ML-r²SCAN with HSE06 band edges predicts that the point defect V_C in Al6C3P2 (space group R-3m, rhombohedral) (in the growth environment that most promotes this defect) (remark: further charges may be stable) has a formation energy with Fermi level in mid gap of 0.8 eV.
ML-r²SCAN+rVV10 gives Ca4HgCl8 (space group P2/m, monoclinic) an energy of formation of -2.5 eV/atom.